formula & method & result \\
\hline
film of ThGe(100) (Fm$\bar{3}$m) on TiH$_2$(112) (I4/mmm) & ML-r²SCAN+rVV10 & work function difference (ThGe minus TiH$_2$) 0.53 eV \\
film of V$_3$Ge(100) (Pm$\bar{3}$n) on SrMg(110) (Pm$\bar{3}$m) & ML-r²SCAN+rVV10 & work function difference (V$_3$Ge minus SrMg) 1.02 eV \\
P63/mmc Ti3Al(0001) on Fm-3m ZrN(100) & ML-r²SCAN+rVV10 & work function difference (Ti$_3$Al minus ZrN) 2.20 eV \\
film of Ni$_2$Si(100) (Pnma) on TaO$_2$(110) (P4$_2$/mnm) & ML-r²SCAN+rVV10 & work function difference (Ni$_2$Si minus TaO$_2$) 0.71 eV \\
film of TiSe$_2$(0001) (P$\bar{3}$m1) on LaRh(001) (Cmcm), fit 4 & ML-r²SCAN+rVV10 & work function difference (TiSe$_2$ minus LaRh) 2.34 eV \\
R-3m Ti5Al2C3(0001) on P63/mmc Dy(0001) & ML-r²SCAN+rVV10 & work function difference (Ti$_5$Al$_2$C$_3$ minus Dy) 1.38 eV \\
film of NbTe$_4$(100) (P4/mcc) on TiGe$_2$(111) (Fddd) & ML-r²SCAN+rVV10 & work function difference (NbTe$_4$ minus TiGe$_2$) 0.34 eV \\
film of NbAs(001) (I4$_1$md) on YSi(010) (Cmcm) & ML-r²SCAN+rVV10 & work function difference (NbAs minus YSi) 1.64 eV \\
film of Mg(0001) (P6$_3$/mmc) on NiMnSb(111) (F$\bar{4}$3m) & ML-r²SCAN+rVV10 & work function difference (Mg minus NiMnSb) 0.03 eV \\
film of CoGa$_3$(100) (P4$_2$/mnm) on TaN(100) (Fm$\bar{3}$m) & ML-r²SCAN+rVV10 & work function difference (CoGa$_3$ minus TaN) 1.36 eV \\
P63/mmc Ti2AlC(0001) on Fm-3m VN(100) & ML-r²SCAN+rVV10 & work function difference (Ti$_2$AlC minus VN) 1.07 eV \\
film of PdCoO$_2$(0001) (R$\bar{3}$m) on TiN(100) (Fm$\bar{3}$m) & ML-r²SCAN+rVV10 & work function difference (PdCoO$_2$ minus TiN) 1.81 eV \\
film of Ti$_3$Al(0001) (P6$_3$/mmc) on IrGe$_4$(0001) (P3$_1$21) & ML-r²SCAN+rVV10 & work function difference (Ti$_3$Al minus IrGe$_4$) -0.18 eV \\
Cmcm NbB(111) on P-31m Ta2N(0001), fit 3 & ML-r²SCAN+rVV10 & work function difference (NbB minus Ta$_2$N) -0.56 eV \\
film of Al(110) (Fm$\bar{3}$m) on Mo$_2$GaC(0001) (P6$_3$/mmc) & ML-r²SCAN+rVV10 & work function difference (Al minus Mo$_2$GaC) -0.52 eV \\
I4/mmm NbPd3(001) on Pnma PdSn(011) & ML-r²SCAN+rVV10 & work function difference (NbPd$_3$ minus PdSn) 0.30 eV \\
film of MgB$_2$(0001) (P6/mmm) on Nb$_2$Se(100) (C2/m) & ML-r²SCAN+rVV10 & work function difference (MgB$_2$ minus Nb$_2$Se) 1.87 eV \\
Fm-3m YP(100) on Fm-3m Ca(111) & ML-r²SCAN+rVV10 & work function difference (YP minus Ca) 0.87 eV \\
P63/mmc Zn(0001) on Pm-3m Sc3InN(100) & ML-r²SCAN+rVV10 & work function difference (Zn minus Sc$_3$InN) 0.88 eV \\
R-3m PtCoO2(0001) on P41212 Ti5Si4(001) & ML-r²SCAN+rVV10 & work function difference (PtCoO$_2$ minus Ti$_5$Si$_4$) 1.28 eV \\
film of WN(10$\bar{1}$0) (P$\bar{6}$m2) on ZrC(100) (Fm$\bar{3}$m) & ML-r²SCAN+rVV10 & work function difference (WN minus ZrC) 0.97 eV \\
film of Ti$_2$O(01$\bar{1}$1) (P$\bar{3}$m1) on MoGe$_2$(001) (Pnma) & ML-r²SCAN+rVV10 & work function difference (Ti$_2$O minus MoGe$_2$) -0.75 eV \\
P42/mnm MoO2(101) on Im-3m Cs(100) & ML-r²SCAN+rVV10 & work function difference (MoO$_2$ minus Cs) 1.82 eV \\
film of TaAs(001) (I4$_1$md) on NdHg(110) (Pm$\bar{3}$m) & ML-r²SCAN+rVV10 & work function difference (TaAs minus NdHg) 1.00 eV \\
film of Li(100) (Im$\bar{3}$m) on RuO$_2$(100) (P4$_2$/mnm) & ML-r²SCAN+rVV10 & work function difference (Li minus RuO$_2$) -2.74 eV \\
film of Cr(110) (Im$\bar{3}$m) on Cu$_3$Al(021) (Pmmn) & ML-r²SCAN+rVV10 & work function difference (Cr minus Cu$_3$Al) -0.01 eV \\
film of AlB$_2$(10$\bar{1}$2) (P6/mmm) on TaN(10$\bar{1}$0) (P$\bar{6}$m2) & ML-r²SCAN+rVV10 & work function difference (AlB$_2$ minus TaN) -0.97 eV \\
film of Ag(111) (Fm$\bar{3}$m) on TaNi$_2$(110) (I4/mmm) & ML-r²SCAN+rVV10 & work function difference (Ag minus TaNi$_2$) -0.37 eV \\
film of Li(110) (Im$\bar{3}$m) on NiSb(10$\bar{1}$0) (P6$_3$/mmc) & ML-r²SCAN+rVV10 & work function difference (Li minus NiSb) -1.46 eV \\
film of YbIn(110) (Pm$\bar{3}$m) on Pt(110) (Fm$\bar{3}$m), fit 2 & ML-r²SCAN+rVV10 & work function difference (YbIn minus Pt) -1.92 eV \\
film of NdMg$_2$(111) (Fd$\bar{3}$m) on CuAl$_2$(110) (I4/mcm) & ML-r²SCAN+rVV10 & work function difference (NdMg$_2$ minus CuAl$_2$) -1.19 eV \\
film of MoGe$_2$(101) (Pnma) on Zr$_2$Ni(110) (I4/mcm) & ML-r²SCAN+rVV10 & work function difference (MoGe$_2$ minus Zr$_2$Ni) 1.33 eV \\